# A fitted model's guesses (not simulated directly)

Crystal, Symmetry, Method, Heat of formation [eV per atom]
K2PbNpO6, Fm-3m, ML-DFT (r2SCAN), -2.19